Machine-learning estimates, not calculations

Fm-3m LuS(100) on P4/mmm FePt(101) | estimated r2SCAN+rVV10 | separation work 2.51 J/m²